A fitted model's guesses for real and hypothetical materials (not first-principles results).

Calculations on Ti2Ta7O9 (space group No. 123) with ML-r2SCAN+U yield a G-modulus of 155 GPa.

With ML-r2SCAN+rVV10, we obtain for a dilute Mn impurity in C (space group No. 194) a ΔH_sol (elemental solute reference) of 5.04 eV.

Calculations on a Pnma Ru2Si(001)/P4mm BaTiO3(100) stack with ML-r2SCAN+rVV10 (remark: this method failed a lab check) yield a work of separation W_sep of 1.72 J/m².

With ML-r2SCAN+rVV10, we obtain for a Pm-3m SmRh(110)/Im-3 IrP3(100) stack (remark: this method failed a lab check) a work of separation W_sep of 2.85 J/m².

Calculations on amorphous SiO2/HfO2 with a mixed-oxide dipole layer (75% Ce, 25% P) with ML-r2SCAN meta-GGA (remark: a learned potential made the glass; this method failed a lab check; the HfO2 is largely crystalline) yield a shift in threshold voltage of -0.562 V.

With ML-r2SCAN meta-GGA, we obtain for Cd in Co at 400 K a free energy of grain boundary segregation of -0.68 eV.

Calculations on Ge and Sn on each other's sites in Sn4Ge (space group P4/nbm) (charge: 0) with ML-r2SCAN meta-GGA yield a ΔE for site exchange of a nearby atom pair of -0.09 eV.

Calculations on amorphous Co48Fe22Ga2B28 alloy (at.%) with ML-r2SCAN meta-GGA (remark: a learned potential made the glass) yield a material density of 7.83 g cm⁻³.

With ML-r2SCAN meta-GGA, we obtain for ZnErS2 (space group No. 166) a room-temperature resistivity of 56 micro-ohm cm.

With ML-r2SCAN+U, we obtain for Ni37Ir2O40 (space group P1) a predicted band gap Eg of 1.50 eV.

With ML-r2SCAN+rVV10, we obtain for amorphous Si77Ca18P5 oxide (remark: a learned potential made the glass) a material density of 2.42 g cm⁻³.

Calculations on RbBa2YCo3F17 (space group No. 146) with ML-r2SCAN+U yield an electron effective mass m* of 48 m_0.